# Machine-learning estimates for known or invented materials (not simulated directly)

With ML-hybrid DFT (HSE06), we obtain for the Vac_Ga defect in V20Ga5Se24S16 (P3m1, #156) (remark: further charges may be stable) a transition level above valence band (+1/0) of 0.3 eV.